{"compound": "ordered RbI0.875Cl0.125", "space_group": "Fm-3m, #225", "method": "ML-r²SCAN+rVV10", "remark": "without LO-TO splitting", "highest zone-center phonon [cm⁻¹]": 130}